formula & space group & system & method & remark & result \\
\hline
Be3Co14Ir2Pd3 & Pm-3m & - & ML-r2SCAN & without LO-TO splitting & highest-frequency Γ mode without LO–TO splitting 475 cm^-1 \\
La2Pd5Sn & I4mm, #107 & (112) surface plane & ML-r2SCAN & - & WF 3.52 eV \\